Estimated by a model fitted to DFT

a TiO2(101) [P42/mnm]/rhombohedral Cs2O(0001) stack was studied in ML-r2SCAN+rVV10, where its work of separation equals 0.47 J/m².
a tetragonal Ti4O5(101)/hexagonal Hf2S(10-10) stack was studied in ML-r2SCAN+rVV10, where its work of separation equals 2.65 J/m².
Within ML-r2SCAN+rVV10, a cubic BaNbO3(100)/hexagonal Ta4AlC3(0001) stack is found to have a work of separation of 2.61 J/m².
an α-W(100)/cubic NdSe(100) stack was studied in ML-r2SCAN+rVV10, where its work of separation equals 2.36 J/m².
Fm-3m Na2S(111) on R-3 Te4O9(0001) was studied in ML-r2SCAN+rVV10, where its work of separation equals 0.66 J/m².
a cubic Mo3Si(111)/tetragonal MnAl(001) stack was studied in ML-r2SCAN+rVV10, where its work of separation equals 4.37 J/m².
a tetragonal Zr3Te(110)/hexagonal Zr3Al3C5(0001) stack was studied in ML-r2SCAN+rVV10, where its work of separation equals 3.73 J/m².
Within ML-r2SCAN+rVV10, a hexagonal Ta2AlC(0001)/hexagonal Yb3Si5(10-11) stack is found to have a work of separation of 3.71 J/m².
fluorite-type CdF2(111) with a Cu(111) overlayer was studied in ML-r2SCAN+rVV10 (remark: this method failed a lab check: a work of adhesion's change between two substrates), where its work of separation equals 0.76 J/m².
a tetragonal CdSnAs2(110)/cubic CaO(100) stack was studied in ML-r2SCAN+rVV10, where its work of separation equals 0.44 J/m².
a hexagonal WN(0001)/cubic TlBr(100) stack was studied in ML-r2SCAN+rVV10 (remark: this method failed a lab check: work of separation), where its work of separation equals 0.79 J/m².
Within ML-r2SCAN+rVV10, Fm-3m Ag(110) on P42/mnm RuIn3(101) (remark: this method failed a lab check: work of separation) is found to have a work of separation of 2.08 J/m².
Within ML-r2SCAN+rVV10, P-3m1 SiTe2(10-10) on P63/mmc V2AlC(0001) is found to have a work of separation of 3.16 J/m².
Within ML-r2SCAN+rVV10, an orthorhombic CoAsS(010)/TiO2(112) [I41/amd] stack is found to have a work of separation of 0.95 J/m².
Within ML-r2SCAN+rVV10, a body-centered tetragonal In(110)/pyrochlore Gd2Ti2O7(100) stack (remark: this method failed a lab check: work of separation) is found to have a work of separation of 0.72 J/m².
Within ML-r2SCAN+rVV10, spinel-type ZnAl2O4(001) with a Cu(111) overlayer (remark: this method failed a lab check: a work of adhesion's change between two substrates) is found to have a work of separation of 0.93 J/m².